Estimated by a model fitted to DFT

estimated r2SCAN+rVV10 gives a film of Tc(10-10) on KDyS2(10-14) (remark: this method failed a lab check: work of separation) a work of separation per unit area of 1.62 J/m².

estimated r2SCAN+rVV10 gives a film of tetragonal YSi2(101) on cubic TaN(100) a work of separation per unit area of 1.75 J/m².

estimated r2SCAN+rVV10 predicts that a film of K2PtCl4(001) on hexagonal CdS(10-10) has a work of separation per unit area of 0.28 J/m².

estimated r2SCAN+rVV10 predicts that Pmmn Cu3Sn(001) on I4/m Ga2Te5(121) (remark: this method failed a lab check: work of separation) has a work of separation per unit area of 0.86 J/m².

estimated r2SCAN+rVV10 predicts that a film of MgCl2(0001) on Li2CN2(101) has a work of separation per unit area of 0.23 J/m².

estimated r2SCAN+rVV10 gives P63/mmc MoTe2(0001) on R-3m CsICl2(11-20) a work of separation per unit area of 0.2 J/m².

estimated r2SCAN+rVV10 gives a film of TiB2(0001) on Au(111) a work of separation per unit area of 4.7 J/m².

estimated r2SCAN+rVV10 gives a film of Sc5Si3(0001) on Sr3GaN3(0001) (remark: this method failed a lab check: work of separation) a work of separation per unit area of 2.56 J/m².

estimated r2SCAN+rVV10 predicts that I4/mmm ZrH2(101) on P63/mmc Ti(10-10) has a work of separation per unit area of 3.19 J/m².

estimated r2SCAN+rVV10 gives P42/mnm TaO2(110) on P-6m2 TaN(10-11) a work of separation per unit area of 2.95 J/m².

estimated r2SCAN+rVV10 predicts that a film of NbAs(001) on fcc Co(111) has a work of separation per unit area of 4.26 J/m².

estimated r2SCAN+rVV10 gives a film of SnSe2(0001) on DyCl3(021) a work of separation per unit area of 0.12 J/m².

estimated r2SCAN+rVV10 gives F-43m GaSb(110) on Pnma LaInO3(001) a work of separation per unit area of 1.3 J/m².

estimated r2SCAN+rVV10 gives P63/mmc AgAlO2(10-10) on R-3m AgScO2(0001) a work of separation per unit area of 0.86 J/m².

estimated r2SCAN+rVV10 gives a film of NbAs(103) on MgTa2O6(100) (remark: this method failed a lab check: work of separation) a work of separation per unit area of 0.51 J/m².

estimated r2SCAN+rVV10 predicts that a film of In(110) on cubic La(111) has a work of separation per unit area of 2.02 J/m².